ML-r²SCAN predicts that Si₀.₈₄Sr₀.₁₆O₁.₁₄N₀.₄₇ glass (remark: a learned potential made the glass) has an energy of formation per atom of -2.37 eV/atom.
ML-r²SCAN gives non-crystalline Al₀.₄₃Y₀.₃Si₀.₂₇O₁.₆₃₅ (remark: a learned potential made the glass) an energy of formation per atom of -3.29 eV/atom.
ML-r2SCAN+D3 predicts that amorphous Ge22Se78 (remark: a learned potential made the glass) has an energy of formation per atom of -0.10 eV/atom.
ML-r²SCAN gives amorphous As66Y34 oxynitride with 40% N (remark: a learned potential made the glass) an energy of formation per atom of -1.84 eV/atom.
ML-r2SCAN+D3 predicts that Ge₄As₁₃Se₈₃ glass (at.%) (remark: a learned potential made the glass) has an energy of formation per atom of 0.02 eV/atom.
ML-r2SCAN+D3 gives amorphous Ge35Sb9Si3Se44Te9 (remark: a learned potential made the glass) an energy of formation per atom of -0.11 eV/atom.
ML-r2SCAN+D3 gives amorphous Ge9As21Sb14Te56 (remark: a learned potential made the glass) an energy of formation per atom of 0.07 eV/atom.
ML-r²SCAN gives Ga₀.₆₁Sc₀.₃₉O₀.₈₃N₀.₄₅ glass (remark: a learned potential made the glass) an energy of formation per atom of -2.09 eV/atom.
ML-r2SCAN+D3 predicts that Si₄As₄₃Se₃₆S₁₇ glass (at.%) (remark: a learned potential made the glass) has an energy of formation per atom of -0.08 eV/atom.
ML-r²SCAN gives (SiO₂)₀.₅₄₇(Al₂O₃)₀.₁₄₉(TiO₂)₀.₂₁₁(Ta₂O₅)₀.₀₉₃ glass (remark: a learned potential made the glass) an energy of formation per atom of -2.98 eV/atom.
ML-r²SCAN predicts that (SiO₂)₀.₆₈(SrO)₀.₃₂ glass (remark: a learned potential made the glass) has an energy of formation per atom of -3.06 eV/atom.
ML-r²SCAN predicts that Si₀.₄Ta₀.₃₃Al₀.₁₇Y₀.₁O₁.₅₅N₀.₃₂ glass (remark: a learned potential made the glass) has an energy of formation per atom of -2.67 eV/atom.
ML-r²SCAN gives (MgO)₀.₅₄₃(SiO₂)₀.₃₉₄(Y₂O₃)₀.₀₆₄ glass (remark: a learned potential made the glass) an energy of formation per atom of -3.06 eV/atom.
ML-r²SCAN gives amorphous Si77La17Al6 oxynitride with 19% N (remark: a learned potential made the glass) an energy of formation per atom of -2.66 eV/atom.
ML-r2SCAN+D3 predicts that amorphous Mg33Se67 (remark: a learned potential made the glass) has an energy of formation per atom of -0.79 eV/atom.
ML-r²SCAN gives amorphous Si49Ta48La3 oxide (remark: a learned potential made the glass) an energy of formation per atom of -2.96 eV/atom.
ML-r²SCAN predicts that amorphous Al51Y27Si22 oxide (remark: a learned potential made the glass) has an energy of formation per atom of -3.28 eV/atom.
ML-r²SCAN predicts that (MgO)₀.₅₈₆(SiO₂)₀.₂₆₄(Ta₂O₅)₀.₀₈₆(Al₂O₃)₀.₀₆₃ glass (remark: a learned potential made the glass) has an energy of formation per atom of -2.96 eV/atom.
ML-r2SCAN+D3 gives Y₂₂Ge₂₉Se₄₉ glass (at.%) (remark: a learned potential made the glass) an energy of formation per atom of -0.83 eV/atom.
ML-r2SCAN+D3 predicts that Si₁₀Sb₁₅Se₁₆S₅₉ glass (at.%) (remark: a learned potential made the glass) has an energy of formation per atom of -0.20 eV/atom.
ML-r2SCAN+D3 gives Si₁₀As₃₄Se₃₀S₂₆ glass (at.%) (remark: a learned potential made the glass) an energy of formation per atom of -0.18 eV/atom.
ML-r²SCAN gives amorphous Si49Sc47Cr4 oxide (remark: a learned potential made the glass) an energy of formation per atom of -3.23 eV/atom.
ML-r²SCAN gives (Sc₂O₃)₀.₄₇₃(Al₂O₃)₀.₂₈₂(SiO₂)₀.₁₈₂(Ta₂O₅)₀.₀₆₄ glass (remark: a learned potential made the glass) an energy of formation per atom of -3.34 eV/atom.
ML-r²SCAN predicts that (SrO)₀.₄₈₈(Al₂O₃)₀.₁₉(SiO₂)₀.₃₂₁ glass (remark: a learned potential made the glass) has an energy of formation per atom of -3.19 eV/atom.